Estimated by a model fitted to DFT

According to ML-estimated HSE06, diffusing Mn interstitials carrying total charge +3 in Si (diamond-cubic) has a hopping barrier for long-range diffusion of 0.93 eV.
At the ML-estimated HSE06 level, a complex of substitutional fluorine on the oxygen sublattice and interstitial copper in polar orthorhombic HfO2 shows a binding energy of the -2 complex of 1.07 eV.
At the surrogate HSE06 level, a Cu atom at an interstitial site beside a Se atom occupying an O site in α-Al2O3 (R-3c) (remark: shallow levels aren't counted) shows a +3/+2 level relative to the VBM of 1.13 eV.
According to estimated HSE06, Ni on interstitial sites carrying total charge +1 in hexagonal La2O3 has a rate-limiting migration barrier of 0.66 eV.
According to ML-predicted HSE06, the N_O-Ti_La complex in rhombohedral LaAlO3 has a binding energy for N_O(0) + Ti_La(+1) → N_O–Ti_La(+1) of 0.41 eV.
According to ML-estimated HSE06, Hf on the B sublattice and Ge on the B sublattice on neighbouring sites in zinc-blende BN (remark: shallow levels aren't counted) has a transition level above valence band (0/-1) of 5.44 eV.
At the ML-predicted HSE06 level, interstitial F and the S-on-O substitution on neighbouring sites in α-quartz SiO2 (remark: shallow levels aren't counted) shows a +3/+2 level, VBM-referenced of 0.12 eV.
At the ML-predicted r2SCAN level, chromium hopping via vacancies in Ge (Fd-3m) (diamond-cubic, on Ge's site, paired with a vacancy of Ge, charge +3) shows a migration energy of 1.44 eV.
According to ML-r2SCAN, Mn migration by the interstitial mechanism in Si3N4 (P63/m) (β-phase, charge +1) has a hopping barrier for long-range diffusion of 0.24 eV.
According to surrogate r2SCAN, the Lu_Si-V_Si pair in C54 TiSi2 has a migration enthalpy of 1.93 eV.
At the ML-estimated HSE06 level, a single O atom replacing N with the Ba_Ga substitutional defect as its nearest neighbour in wurtzite GaN shows an energy lowering upon pairing, Ba_Ga(0) + O_N(+1) → Ba_Ga–O_N(+1) of 0.95 eV.
According to ML-HSE06, a vacant In site directly beside one C atom in place of a host O atom in bixbyite In2O3 (Ia-3) has an equilibrium binding energy at the host's own trapped hole's level of 3.1 eV.
At the ML-estimated HSE06 level, a Ge_W substitution next to a Se_S substitution in 2H-WS2 (P63/mmc) shows a charge-neutral pair binding energy of -0.08 eV.
According to surrogate r2SCAN, interstitial La in charge state +3 in zinc-blende ZnSe has a hopping barrier for long-range diffusion of 1.27 eV.
At the ML-estimated HSE06 level, B on Ga's site next to Re on Ga's site in InGaZnO4 (P2/m) (an ordered alloy) (remark: shallow levels aren't counted) shows a charge transition level (+4/+3) below the conduction band minimum of 1.69 eV.
According to surrogate r2SCAN, Cu interstitial in the +2 charge state in MgO (Fm-3m) (rock-salt) has a hopping barrier for long-range diffusion of 0.86 eV.
According to ML-estimated HSE06, the Cu_Zn-Ti_Zn complex in B4 ZnO has an energy gain upon Cu_Zn(0) + Ti_Zn(+1) → Cu_Zn–Ti_Zn(+1) of 0.6 eV.
At the ML-predicted HSE06 level, a complex of aluminum at a tungsten site and calcium replacing a tungsten atom in 2H-WSe2 (P63/mmc) shows an energy lowering upon pairing, Al_W(0) + Ca_W(0) → Al_W–Ca_W(0) of 1.31 eV.
According to ML-HSE06, arsenic at a silicon site paired with a Na_i interstitial in 4H-SiC has a binding energy (positive if they attract) (As_Si(+1) + Na_i(+1) → As_Si–Na_i(+2)) of -0.45 eV.
According to ML-HSE06, Ga on Zn's site next to Li on Zn's site in zinc-blende ZnTe has a Fermi-level-dependent binding energy at the conduction band's bottom of 0.03 eV.
According to ML-predicted HSE06, the V_Al-V_Al complex in wurtzite AlN (P63mc) has a pair binding energy (v_Al(-2) + v_Al(-2) → v_Al–v_Al(-4)) of -1.03 eV.
According to ML-predicted HSE06, the interstitial Ar atom in the 0 charge state in hafnon, HfSiO4 has an activation energy for migration of 0.13 eV.
According to ML-predicted r2SCAN, the 0 state of Fe on interstitial sites in ZrO2 (tetragonal) has a kinetic barrier to long-range diffusion of 1.09 eV.
According to ML-predicted HSE06, the Be_i defect next to the F_i defect in zinc-blende SiGe (F-43m) (an ordered alloy) has a neutral binding energy of 1.02 eV.